Q: What does ML-r2SCAN meta-GGA give for Mo19Zn5B16 (Pmm2)?
A: The enthalpy of formation is -0.40 eV atom⁻¹.

Task: estimate the ML-r2SCAN meta-GGA result for Ti27V14Ru9 (C2/m).
Answer: enthalpy of formation -0.28 eV atom⁻¹

Task: estimate the ML-r2SCAN meta-GGA result for Sc5PPd3Ru3Pt4 (Cc).
Answer: enthalpy of formation -0.96 eV atom⁻¹

Q: What does ML-r2SCAN meta-GGA give for Ag3In8Ga (P422)?
A: The enthalpy of formation is 0.00 eV atom⁻¹.

Task: estimate the ML-r2SCAN+U result for Cu3(SeO3)2Cl2 (C2/m).
Answer: enthalpy of formation -0.84 eV atom⁻¹

Task: estimate the ML-r2SCAN+U result for Sr3TiMo2O9 (C2).
Answer: enthalpy of formation -2.91 eV atom⁻¹

Q: What does ML-r2SCAN meta-GGA give for Ba12Y18Mg10N5 (Immm)?
A: The enthalpy of formation is -0.35 eV atom⁻¹.

Task: estimate the ML-r2SCAN meta-GGA result for RhGa6 (R-3m).
Answer: enthalpy of formation -0.19 eV atom⁻¹

Task: estimate the ML-r2SCAN+rVV10 result for Fr3IBr2 (P-3m1).
Answer: enthalpy of formation -1.87 eV atom⁻¹

Q: What does ML-r2SCAN meta-GGA give for CdHf2S4 (Cm)?
A: The enthalpy of formation is -1.48 eV atom⁻¹.

Q: What does ML-r2SCAN meta-GGA give for K2NdLuNb8O24 (C2/c)?
A: The enthalpy of formation is -3.04 eV atom⁻¹.

Q: What does ML-r2SCAN+U give for Na4Sr2U3NbO14 (P-6m2)?
A: The enthalpy of formation is -3.07 eV atom⁻¹.

Q: What does ML-r2SCAN meta-GGA give for Co2AlSi (P4/mmm)?
A: The enthalpy of formation is -0.50 eV atom⁻¹.

Q: What does ML-r2SCAN meta-GGA give for Zr3GaSb2 (P6_3/mmc)?
A: The enthalpy of formation is -0.75 eV atom⁻¹.

Task: estimate the ML-r2SCAN+rVV10 result for K2Au2TiTe4 (I222).
Answer: enthalpy of formation -0.73 eV atom⁻¹

Task: estimate the ML-r2SCAN meta-GGA result for Sn2Sc4TiO12 (Cmc2_1).
Answer: enthalpy of formation -3.12 eV atom⁻¹